Estimates, from a fitted model

# ML-estimated θ_D [kelvins]; ML-estimated average volume per atom [Å³]; ML-estimated isotropic shear modulus [GPa]; ML-estimated incompressibility [GPa]; ML-estimated Young's modulus [GPa]
La3Cu4P4 339, 18.8, 50, 91, 130
Sr2TbRe0.3Ir0.7O6 384, 13.8, 54, 149, 140
PrBi0.2Sb0.8Te 215, 30, 31.9, 61, 80
Ca2As 319, 27, 32.5, 48.7, 76
Cu2P2Sr 337, 17.1, 45.5, 80, 120
La3Sb7 (#63) 219, 30, 28.8, 54, 76
AlPd4N3 318, 11.7, 57, 200, 150
CuAsRh (#129) 286, 13.9, 46.9, 146, 130